formula	space group	method	result
CoKO$_2$	Ima2, no. 46	ML-HSE06	predicted minimum direct band gap 3.01 eV
Zn$_2$LaSiN	Cmcm, no. 63	ML-r²SCAN	elastic stiffness C66 52.0 GPa
Al$_2$Ca$_3$Si	Pnma, no. 62	ML-r²SCAN	resistivity–mean free path product along the worst axis 101 ×10⁻¹⁶ Ω m²
C$_2$H$_8$Sb$_6$NiS$_2$	P2$_1$/c, no. 14	ML-r2SCAN + spin-orbit coupling	conduction band spin-splitting energy 0.0 meV